{"formula": "amorphous In3Te4Se3", "xc": "ML-r2SCAN with HSE06's shift", "remark": "a learned potential made the glass; this method failed a lab check", "estimated Tauc gap [eV]": 0.93}
{"formula": "InGaSiTeSe", "sg": "No. 2", "case": "(001) surface", "xc": "ML-r2SCAN", "surface energy [J/m²]": 0.08}
{"formula": "ScAl2N3", "sg": "No. 36", "xc": "ML-r2SCAN, averaged at 300 K, over all directions", "mean hole mass [mₑ]": 1.88}
{"formula": "LiAuIn2Se4", "sg": "No. 1", "xc": "ML-r2SCAN", "mean lattice thermal conductivity with one isotope of each element at 300 K by the Boltzmann equation in r2SCAN [W/(m K)]": 0.62}
{"formula": "tantalum diselenide/monolayer platinum diselenide contact", "xc": "ML-r2SCAN+rVV10 with HSE06 band edges", "remark": "this method failed a lab check", "electron barrier [eV]": 1.29}
{"formula": "ZrPd6Tl", "sg": "No. 123", "case": "(101) surface", "xc": "ML-r2SCAN", "work function [eV]": 4.37}
{"formula": "Sn3N4", "sg": "No. 215", "case": "(100) surface", "xc": "ML-r2SCAN", "ionization energy [eV]": 5.34}
{"formula": "zinc (0001) in contact with aluminum nitride (11−20)", "xc": "ML-r2SCAN+rVV10 with HSE06 band edges", "electron barrier [eV]": 2.65}
{"formula": "titanium monosilicide (001) on niobium pentoxide (100)", "xc": "ML-r2SCAN+rVV10 with HSE06 band edges", "remark": "this method failed a lab check", "electron barrier [eV]": 0.31}
{"formula": "Mg3ZrAu2", "sg": "No. 26", "case": "(110) surface", "xc": "ML-RPBE", "adsorption energy of N by RPBE [eV]": -1.30}
{"formula": "Li4MnFeSn2S8", "sg": "Pmn21", "xc": "ML-r2SCAN", "shear modulus [GPa]": 16.9}
{"formula": "TcN on amorphous ZrO2", "xc": "ML-r2SCAN", "remark": "a learned potential made the glass; this method failed a lab check", "effective work function [eV]": 4.16}
{"formula": "SrHf0.5Ti0.5O3/KNb0.75Sb0.25O3 heterostructure, (001) orientation, at the in-plane lattice constant of Sr0.5Pb0.5HfO3", "xc": "an ML model of a dielectric-dependent hybrid with spin–orbit coupling", "remark": "this method failed a lab check", "hole barrier from the first layer into the second [eV]": -0.15}
{"formula": "amorphous Si21.5Y13.3Al4.3O44.5N16.5", "xc": "ML-r2SCAN", "remark": "a learned potential made the glass", "estimated gap with tail states [eV]": 3.66}
{"formula": "Cmcm CaAg(001) on Pmmn Cu3Al(021)", "xc": "ML-r2SCAN+rVV10", "remark": "this method failed a lab check", "work of separation [J/m²]": 2.13}
{"formula": "calcium fluoride (111)/silver cobalt oxide (0001)", "xc": "ML-r2SCAN+rVV10 with HSE06 band edges", "valence offset (film less substrate) [eV]": -5.24}
{"formula": "Li3NbTe4", "sg": "No. 215", "xc": "ML-r2SCAN", "electron effective mass [electron masses]": 1.75}
{"formula": "GaAs0.8125Sb0.1875/In0.5625Al0.25Ga0.1875As0.8125P0.1875 heterostructure, (110) orientation, at the in-plane lattice constant of GaAs", "xc": "ML-HSE06 with spin–orbit coupling", "remark": "this method failed a lab check", "hole barrier from the first layer into the second [eV]": 0.30}
{"formula": "HgRh2Se4", "sg": "No. 227", "case": "Rh on the Hg site (Rh_Hg)", "xc": "ML-HSE06", "remark": "further charges may be stable", "transition level above valence band (+1/0) [eV]": 0.36}
{"formula": "amorphous Y0.7Ge0.3O1.65 on GaN", "xc": "ML-r2SCAN with hybrid band edges", "remark": "a learned potential made the glass; this method failed a lab check", "electron barrier [eV]": 1.44}
{"formula": "amorphous Si29.8Ti4.8O57.5N7.8", "xc": "an ML model of a learned potential", "density [g/cm³]": 2.42}
{"formula": "La5Al3Ti3O18", "sg": "P-1", "case": "La migration by the vacancy mechanism, charge: 2, path: the easiest", "xc": "ML-HSE06 on a learned potential's paths", "migration barrier [eV]": 3.66}
{"formula": "amorphous Mg23.7Al21O55.3", "xc": "ML-r2SCAN+rVV10", "remark": "a learned potential made the glass", "formation energy [eV/atom]": -3.07}
{"formula": "BAs", "sg": "No. 186", "case": "As self-interstitial (As_i)", "xc": "ML-DD-RSH-CAM", "remark": "further charges may be stable", "transition level above valence band (0/-1) [eV]": 0.92}
{"formula": "amorphous cobalt-iron-zirconium-carbon (71 at.% Co, 14 at.% Fe, 10 at.% Zr and 5 at.% C)", "xc": "ML-r2SCAN", "remark": "a learned potential made the glass; the modulus is about 15% above a fully relaxed glass's", "Young's modulus [GPa]": 146}
{"formula": "PaTaO5", "sg": "No. 15", "xc": "ML-r2SCAN+rVV10", "hole mass [m_e]": 1.61}
{"formula": "BaZn2As2", "sg": "No. 62", "case": "interstitial H (H_i), in the growth that favours it most", "xc": "ML-r2SCAN with HSE06 band edges", "remark": "further charges may be stable", "formation energy with Fermi level in mid gap [eV]": 1.53}
{"formula": "Ta9VO25", "sg": "No. 82", "case": "substitutional F on the O site (F_O), in the growth that favours it most", "xc": "ML-r2SCAN with HSE06 band edges", "remark": "further charges may be stable", "formation energy with Fermi level in mid gap [eV]": -0.87}
{"formula": "HfNi5Al4", "sg": "No. 65", "xc": "ML-r2SCAN", "plasma frequency [eV]": 4.91}
{"formula": "Y3Hf on amorphous ZrO2", "xc": "ML-r2SCAN", "remark": "a learned potential made the glass", "unrelaxed work of separation [J/m²]": 4.64}
{"formula": "La2Ce2As3", "sg": "No. 166", "xc": "ML-r2SCAN+rVV10", "plasma frequency [eV]": 1.73}
{"formula": "Ba4Mn2Ti2O11", "sg": "No. 131", "xc": "ML-HSE06", "estimated band gap [eV]": 1.81}